{"formula": "Y2Ni2O5", "sg": "P42/m", "xc": "ML-HSE06", "optical permittivity ε_opt": 4.75}
{"formula": "Sr3CaTa2O9", "sg": "P-3m1", "xc": "ML-r2SCAN", "optical permittivity ε_opt": 4.00}
{"formula": "chromium oxyhydroxide (CrO(OH))", "sg": "Pnma", "xc": "ML-HSE06", "optical permittivity ε_opt": 4.22}
{"formula": "α-platinum dioxide", "sg": "P63mc", "xc": "ML-HSE06", "optical permittivity ε_opt": 6.83}
{"formula": "Ce2Ti6Ga2Tc3O25", "sg": "Fd-3m", "xc": "ML-HSE06", "optical permittivity ε_opt": 6.23}
{"formula": "Sc3AlN4", "sg": "Pmn21", "xc": "ML-HSE06", "optical permittivity ε_opt": 5.59}
{"formula": "KMnAs", "sg": "P4/nmm", "xc": "ML-HSE06", "optical permittivity ε_opt": 6.72}
{"formula": "MgMnP2O7", "sg": "P21/c", "xc": "ML-HSE06", "optical permittivity ε_opt": 2.69}
{"formula": "Ba9Th2Te4As4Se15", "sg": "P-1", "xc": "ML-r²SCAN and r²SCAN+rVV10", "optical permittivity ε_opt": 7.18}
{"formula": "Na2LiBe2F7", "sg": "P-421m", "xc": "ML-r2SCAN", "optical permittivity ε_opt": 1.86}
{"formula": "ZnAlAsO", "sg": "R3m", "xc": "ML-HSE06", "optical permittivity ε_opt": 6.16}
{"formula": "Y2Lu2Hf2MgO11", "sg": "P-1", "xc": "ML-HSE06", "optical permittivity ε_opt": 3.81}
{"formula": "Rb2GeO2S", "sg": "P1", "xc": "ML-r2SCAN", "optical permittivity ε_opt": 2.81}
{"formula": "lithium aluminum selenide (LiAlSe2)", "sg": "I-42d", "xc": "ML-r²SCAN and r²SCAN+rVV10", "optical permittivity ε_opt": 4.61}
{"formula": "BaSnSeO6", "sg": "P-3c1", "xc": "ML-HSE06", "optical permittivity ε_opt": 3.24}
{"formula": "BaAgSF", "sg": "P2/c", "xc": "ML-r2SCAN", "optical permittivity ε_opt": 4.62}